Surrogate-model predictions

Nb on the Cu sublattice in the first coordination shell of an extra H atom between lattice sites in cuprite Cu2O was studied in estimated HSE06, where its binding energy evaluated at mid-gap equals 1.14 eV.